Machine-learning estimates for possibly hypothetical materials.

When cubic germanium(110) covered by cubic magnesium selenide (100), fit 4 is calculated with ML-r²SCAN+rVV10 with HSE06 band edges, the conduction offset (film less substrate) is -0.03 eV.
We ran ML-r2SCAN on Sr2Mg6Ni17As9 (C2/m) (remark: probably metallic, and in good metals electrons carry most of the heat) and found that its minimum lattice thermal conductivity is 1.04 W/(m K).
We ran ML-r²SCAN+U shifted to the HSE06 gap on BiGaO3 (R-3) and found that its refractive index at 589 nm (across c) is 2.18.
When Cs2Sn(IO3)6 (R-3) is calculated with ML-r2SCAN, the estimated gap slope with log volume is 0.65 eV.
When F at the O position in In7GeIrO8 (F-43m) (optimal growth conditions for forming the defect) is calculated with ML-r²SCAN with HSE06 band edges (remark: further charges may be stable), the formation energy with Fermi level at valence band top (charge 0) is 0.18 eV.
We ran ML-r2SCAN on Mg3VAl4 (P4/mmm) and found that its interband ε2 (2 eV) is 34.1.
We ran ML-r²SCAN+rVV10 on Sn4As3N (C2/m) and found that its elastic constant (C12) is 37 GPa.
When YGa2Cu2N3 (P63/mmc) is calculated with ML-r2SCAN, the Poisson ratio is 0.289.
We ran ML-r²SCAN shifted to the HSE06 gap on NaGdSe2Te6 (P-1) and found that its birefringence at long wavelengths is 1.15.
When ZrRh6Ge3P (P-6m2) is calculated with ML-r2SCAN, the resistivity times mean free path along worst axis is 21.5 ×10⁻¹⁶ Ω m².
When CaAlNbO5 (C2/c) is calculated with ML-r2SCAN, the gap slope with pressure is 17 meV/GPa.
We ran ML-r²SCAN+rVV10 on Li5Ca20Bi8Sb6 (C2/c) and found that its interband ε2 (2 eV) is 6.18.
We ran ML-r2SCAN on Mg6Zn2Sn (Immm) and found that its absorption of a small sphere in water (400 to 700 nm) is 8.25 μm²/μm³.
When the rhodium/3C-SiC(110) interface is calculated with ML-r²SCAN with HSE06 band edges (remark: this method failed a lab check), the hole barrier is 1.44 eV.
When SmAg8In2 (Immm) is calculated with ML-r2SCAN, the elastic constant (C44) is 31.0 GPa.
We ran ML-r2SCAN on NbTcAl (P4/nmm) and found that its interband ε2 (1.5 eV) is 19.8.